Calculated results with some random noise added

{"compound": "m-HfO2", "system": "carbon-tin pair (CO–SnHf)", "method": "approximate HSE06 hybrid DFT", "binding energy of the complex for C(O)′′ + Sn(Hf)× ⇌ (C(O)–Sn(Hf))′′ (isolated defects minus complex) [eV]": 0.8}